ML-r2SCAN+rVV10 gives non-crystalline (SiO$_2$)$_{0.751}$(P$_2$O$_5$)$_{0.105}$(TiO$_2$)$_{0.077}$(ZrO$_2$)$_{0.066}$ (remark: a learned potential made the glass) a per-atom formation energy of -2.89 eV/atom.

ML-r2SCAN+rVV10 predicts that non-crystalline Y$_{0.65}$B$_{0.21}$Mg$_{0.14}$O$_{0.903}$N$_{0.351}$ (remark: a learned potential made the glass) has a per-atom formation energy of -2.91 eV/atom.

ML-r2SCAN+rVV10 predicts that non-crystalline B$_2$O$_3$ (remark: a learned potential made the glass) has a per-atom formation energy of -2.56 eV/atom.

ML-r2SCAN+rVV10 predicts that non-crystalline (SnO$_2$)$_{0.46}$(WO$_3$)$_{0.3}$(TiO$_2$)$_{0.24}$ (remark: a learned potential made the glass) has a per-atom formation energy of -2.24 eV/atom.

ML-r2SCAN+rVV10 predicts that non-crystalline P$_{80}$Te$_3$H$_{17}$ (at.%, 1.876 g/cm3) (remark: a learned potential made the glass) has a per-atom formation energy of 0.16 eV/atom.

ML-r2SCAN+rVV10 gives non-crystalline B$_{17}$C$_{71}$N$_{12}$ (at.%, 1.587 g/cm3) (remark: a learned potential made the glass) a per-atom formation energy of 0.27 eV/atom.

ML-r2SCAN+rVV10 predicts that amorphous B75P25 at 1.972 g/cm³ (remark: a learned potential made the glass) has a per-atom formation energy of 0.17 eV/atom.

ML-r2SCAN+rVV10 predicts that non-crystalline (MgO)$_{0.847}$(Ga$_2$O$_3$)$_{0.058}$(SnO$_2$)$_{0.095}$ (remark: a learned potential made the glass) has a per-atom formation energy of -2.61 eV/atom.

ML-r2SCAN+rVV10 gives non-crystalline Ga$_{25}$Ge$_{11}$Te$_{54}$S$_{10}$ (at.%) (remark: a learned potential made the glass) a per-atom formation energy of -0.22 eV/atom.

ML-DFT (r2SCAN) predicts that a-W$_{65}$Ni$_{15}$Nb$_9$Si$_{11}$ (at.%) (remark: a learned potential made the glass) has a per-atom formation energy of 0.19 eV/atom.

ML-r2SCAN+rVV10 gives non-crystalline Ag$_{15}$Ga$_{14}$Te$_{71}$ (at.%) (remark: a learned potential made the glass) a per-atom formation energy of -0.05 eV/atom.

ML-r2SCAN+rVV10 gives amorphous Se66Zr34 at 2.157 g/cm³ (remark: a learned potential made the glass) a per-atom formation energy of -1.29 eV/atom.

ML-DFT (r2SCAN) predicts that a-Mn$_{64}$Ta$_{23}$Si$_{13}$ (at.%) (remark: a learned potential made the glass) has a per-atom formation energy of 0.05 eV/atom.

ML-r2SCAN+rVV10 gives non-crystalline Bi$_6$Ge$_{53}$Se$_{41}$ (at.%) (remark: a learned potential made the glass) a per-atom formation energy of -0.07 eV/atom.

ML-r2SCAN+rVV10 gives amorphous C52W25Si23 at 2.787 g/cm³ (remark: a learned potential made the glass) a per-atom formation energy of 0.36 eV/atom.

ML-r2SCAN+rVV10 gives non-crystalline Si$_{47}$B$_{23}$C$_{12}$N$_{18}$ (at.%, 2.394 g/cm3) (remark: a learned potential made the glass) a per-atom formation energy of -0.06 eV/atom.

ML-r2SCAN+rVV10 predicts that non-crystalline Pb$_{49}$Ga$_6$Te$_{45}$ (at.%) (remark: a learned potential made the glass) has a per-atom formation energy of -0.22 eV/atom.

ML-r2SCAN+rVV10 predicts that non-crystalline (ZrO$_2$)$_{0.55}$(HfO$_2$)$_{0.35}$(SiO$_2$)$_{0.1}$ (remark: a learned potential made the glass) has a per-atom formation energy of -3.61 eV/atom.

ML-r2SCAN+rVV10 gives amorphous Si22Ge29Te28Se21 (remark: a learned potential made the glass) a per-atom formation energy of -0.04 eV/atom.

ML-r2SCAN+rVV10 gives non-crystalline (BaO)$_{0.76}$(HfO$_2$)$_{0.16}$(CaO)$_{0.08}$ (remark: a learned potential made the glass) a per-atom formation energy of -3.09 eV/atom.

ML-DFT (r2SCAN) predicts that non-crystalline Hf$_{22}$B$_{12}$C$_{66}$ (at.%) (remark: a learned potential made the glass) has a per-atom formation energy of -0.16 eV/atom.

ML-r2SCAN+rVV10 gives non-crystalline Sr$_{0.85}$Ba$_{0.11}$Al$_{0.04}$O$_{0.479}$N$_{0.361}$ (remark: a learned potential made the glass) a per-atom formation energy of -1.84 eV/atom.

ML-r2SCAN+rVV10 predicts that non-crystalline Ta$_{10}$Mo$_6$Si$_{74}$H$_{10}$ (at.%, 2.481 g/cm3) (remark: a learned potential made the glass) has a per-atom formation energy of 0.18 eV/atom.

ML-r2SCAN+rVV10 gives non-crystalline (ZrO$_2$)$_{0.484}$(HfO$_2$)$_{0.418}$(Al$_2$O$_3$)$_{0.099}$ (remark: a learned potential made the glass) a per-atom formation energy of -3.62 eV/atom.

ML-r2SCAN+rVV10 predicts that non-crystalline In$_{10}$Sb$_{18}$Se$_{72}$ (at.%) (remark: a learned potential made the glass) has a per-atom formation energy of -0.18 eV/atom.

ML-r2SCAN+rVV10 predicts that non-crystalline Si$_{0.62}$B$_{0.22}$Ge$_{0.16}$O$_{0.374}$N$_{1.011}$ (remark: a learned potential made the glass) has a per-atom formation energy of -1.30 eV/atom.

ML-DFT (r2SCAN) predicts that amorphous Ti52W33B15 (remark: a learned potential made the glass) has a per-atom formation energy of 0.03 eV/atom.

ML-r2SCAN+rVV10 gives non-crystalline Hf$_{0.46}$Al$_{0.32}$Si$_{0.22}$O$_{0.649}$N$_{0.794}$ (remark: a learned potential made the glass) a per-atom formation energy of -2.29 eV/atom.

ML-r2SCAN+rVV10 predicts that non-crystalline Ga$_{32}$In$_{12}$Se$_{56}$ (at.%) (remark: a learned potential made the glass) has a per-atom formation energy of -0.61 eV/atom.

ML-r2SCAN+rVV10 gives non-crystalline Ni$_{37}$Si$_{63}$ (at.%, 2.450 g/cm3) (remark: a learned potential made the glass) a per-atom formation energy of -0.02 eV/atom.

ML-r2SCAN+rVV10 gives non-crystalline (Nb$_2$O$_5$)$_{0.471}$(TiO$_2$)$_{0.265}$(WO$_3$)$_{0.147}$(SiO$_2$)$_{0.118}$ (remark: a learned potential made the glass) a per-atom formation energy of -2.84 eV/atom.

ML-DFT (r2SCAN) predicts that amorphous W72N22P6 (remark: a learned potential made the glass) has a per-atom formation energy of 0.14 eV/atom.